Predictions of a model fitted to DFT for materials that may not exist (not first-principles results)

| compound | space group | system | method | remark | defect formation energy at mid-gap [eV] |
|---|---|---|---|---|---|
| Al2O3 | R-3c | bromine-for-oxygen substitution, at the chemical potential limit most favorable to the defect | ML-r2SCAN with HSE06 band edges | further charges may be stable | 4.28 |